CoSbO4 (I4_1md) by ML-r2SCAN meta-GGA -> electron effective mass 6.9 m_e
oxygen monofluoride (C2) by ML-r2SCAN+U -> electron effective mass 6.1 m_e
CdKRb3Cl6 (R-3c) by ML-r2SCAN+rVV10 -> electron effective mass 0.52 m_e
GaSr2TlO6 (I4/m) by ML-r2SCAN meta-GGA -> electron effective mass 0.37 m_e
CrTlCs2Br6 (Fm-3m) by ML-r2SCAN+rVV10 -> electron effective mass 2.23 m_e
CeTl2GeS4 (P2/m) by ML-r2SCAN+rVV10 -> electron effective mass 9.9 m_e
Ni7Co2O10 (P-1) by ML-r2SCAN meta-GGA -> electron effective mass 3.5 m_e
TmBiO3 (C2/m) by ML-r2SCAN meta-GGA -> electron effective mass 0.65 m_e
Bi2Si2S7 (C2/c) by ML-r2SCAN+rVV10 -> electron effective mass 0.59 m_e
CdBr5 (Pbcm) by ML-r2SCAN+U+rVV10 -> electron effective mass 3.6 m_e
Ag(PH3)F3 (Aem2) by ML-r2SCAN+rVV10 -> electron effective mass 0.84 m_e
ScBa2InO5 (Ima2) by ML-r2SCAN meta-GGA -> electron effective mass 0.48 m_e
CrFeSr2O5 (P-6m2) by ML-r2SCAN+U -> electron effective mass 5.9 m_e
Ra10Al2In3Sb5S25 (P1) by ML-r2SCAN+rVV10 -> electron effective mass 1.39 m_e
GeOF2 (Pnna) by ML-r2SCAN+rVV10 -> electron effective mass 0.62 m_e
NaBaScCl6 (P-31c) by ML-r2SCAN+rVV10 -> electron effective mass 21.8 m_e
CrBeDy3S7 (P6_3) by ML-r2SCAN meta-GGA -> electron effective mass 3.1 m_e
Rb4OTe (Cmcm) by ML-r2SCAN+rVV10 -> electron effective mass 0.32 m_e
FrHgScCl6 (P312) by ML-r2SCAN+rVV10 -> electron effective mass 1.27 m_e
C15H9BrCl2O (P-1) by ML-r2SCAN+rVV10 -> electron effective mass 5.9 m_e
SnSiO3 (R-3) by ML-r2SCAN+rVV10 -> electron effective mass 1.00 m_e
BaSrNi2O6 (P-6m2) by ML-r2SCAN+U -> electron effective mass 2.36 m_e
PbCs2I4 (Pbam) by ML-r2SCAN+rVV10 -> electron effective mass 0.58 m_e
C14Cu14Cl2N4Pb (P2/c) by ML-r2SCAN+rVV10 -> electron effective mass 0.73 m_e